Neural-network predictions for possibly hypothetical materials (not calculations):

According to ML-HSE06, MnZrSnO6 (P42nm) has an electronic part of the relative permittivity (ε_el) of 5.23.